ML-r2SCAN+rVV10 with HSE06 band edges predicts that a R-3m Bi3Se4(0001)/R-3m GaGeTe(0001) stack (remark: this method failed a lab check) has a Schottky barrier height for electrons of 0.69 eV.